| formula | space group | theory | magnetic moment [μ_B/atom] |
|---|---|---|---|
| Al2In2O15WZn6 | R32, no. 155 | ML-DFT-r2SCAN | 0.00 |
| SSi3Zr4 | R-3m, no. 166 | ML-r2SCAN+rVV10 | 0.00 |
| BaGaTaO5 | C2/c | ML-DFT-HSE06 | 0.00 |
| Al2CoFe3 | Amm2, no. 38 | ML-DFT-PBEsol | 1.00 |
| CoRhTa | P6_3/mmc, no. 194 | ML-DFT-r2SCAN | 0.00 |
| CaAg3Sb2 | C2/m | ML-r2SCAN+rVV10 | 0.00 |
| Ca2Mn3Ti | P4/mmm, no. 123 | ML-DFT-r2SCAN | 0.42 |
| Bi2CaS6Zr | Pmn2_1, no. 31 | ML-r2SCAN+rVV10 | 0.00 |
| LaNaPo2 | R-3m, no. 166 | ML-r2SCAN+rVV10 | 0.00 |
| Cu2InSr2 | R-3m, no. 166 | ML-r2SCAN+rVV10 | 0.00 |
| O10SiV4W | P2_1/c, no. 14 | ML-r2SCAN+U | 0.00 |
| HgK3N5O11 | Pnma, no. 62 | ML-r2SCAN+rVV10 | 0.00 |